# Learned estimates of DFT results for possibly hypothetical materials

Task: estimate the ML-r2SCAN result for amorphous La47Al32Si21 oxide (remark: a learned potential made the glass).
Answer: energy of formation per atom -3.4 eV per atom

Q: What does ML-HSE06 give for the (112) face of tetragonal In$_2$GaSb$_3$ (I$\bar{4}$m2, no. 119) (from the bulk band edges)?
A: The valence band maximum below the vacuum level is 4.8 eV.

Task: estimate the ML-r2SCAN result for tetragonal Ge$_2$FePtN (P4/mmm, no. 123).
Answer: bare plasma frequency ω$_{pl}$ 3.6 eV

Q: What does ML-HSE06 give for Cl at the S position (ClS) in orthorhombic CuBe$_3$BS$_5$ (C222$_1$, no. 20) (remark: further charges may be stable)?
A: The donor level (0/+) above E$_v$ is 2.6 eV.